These calculated values have been blurred a little, so none is exact.

The value we adopt for the approximate r²SCAN+rVV10 with HSE06 band edges hole barrier of orthorhombic KCuO2(010) contacted by monoclinic TaAs2(20-1) (remark: this method failed a lab check: a barrier's change between two metals on one substrate) is about 1.00 eV.
The approximate r²SCAN+rVV10 with HSE06 band edges value of the hole barrier for orthorhombic Ag2SeO4(001) contacted by C15 ZrW2(111) (remark: this method failed a lab check: a barrier's change between two metals on one substrate) is 2.08 eV.
[approximate DFT-r2SCAN] The free energy of segregation to grain boundaries for the Mo host with Zr solute at T = 500 K is -0.85 eV.
Property: electron barrier from the first layer into the second; system: InAs/In0.25Al0.25Ga0.5Sb, strained to InAs (001); approximate HSE06+SOC value: 1.0 eV.
The approximate HSE06+SOC functional places the hole barrier from the first layer into the second for GaAs0.3125Sb0.6875/Al0.3125Ga0.6875As0.4375Sb0.5625 on InP(001) at 0.4 eV.
This section concerns Ge migration by the vacancy mechanism in NiSi (Pnma, orthorhombic, on Si's site, paired with a vacancy of Si), whose top of the highest hop in which the guest moves in approximate DFT-r2SCAN is 0.6 eV.
When Mg replacing Zr complexed with Sr replacing Zr in monoclinic zirconium dioxide (remark: the host may rearrange around Mg_Zr–Sr_Zr(-2)) is treated with approximate DFT-HSE06, the metastable transition level below conduction band (-1/-2) is about 4.39 eV.
For Va_{Si}-mediated B_{Si} diffusion in orthorhombic nickel monosilicide, the upper bound on the migration barrier (in all three dimensions) at the approximate DFT-r2SCAN level of theory is about 0.96 eV.
For Ca replacing Y complexed with N replacing O in cubic yttria (remark: the host may rearrange around Ca_Y–N_O(+5); Ca_Y–N_O(+5) may not be converged), the metastable transition level below conduction band (+5/+4) expected from approximate DFT-HSE06 is about 5.66 eV.
We report the approximate DFT-r2SCAN migration barrier (in all three dimensions) for interstitial O diffusion in zinc-blende ZnS (q = 0) as 1.76 eV.
Here the migration barrier (along [0 0 1]) for interstitial Cu diffusion in polar orthorhombic hafnia (q = +1) is given by approximate DFT-r2SCAN as about 0.76 eV.
For reference, the approximate DFT-r2SCAN free energy of segregation to grain boundaries for the Al host with La solute at T = 400 K is about -1.89 eV.
Result for a vacant Hf site in o-hafnia (Pca2_1) (remark: v_Hf(-4) may not be converged; v_Hf can rearrange into a lower defect), approximate DFT-HSE06 level, metastable transition level above valence band (-3/-4): about 1.6 eV.
